Learned estimates of DFT results (not simulated directly).

We ran ML-r2SCAN+rVV10 shifted to the HSE06 gap on C7H13CuCl3NTi (space group P2_1, #4) and found that its long-wavelength refractive index is 1.84. We ran ML-r2SCAN meta-GGA on SrScSbO (space group P63mc) (at 300 K) and found that its volumetric specific heat at constant volume is 1.57 MJ/(m³ K).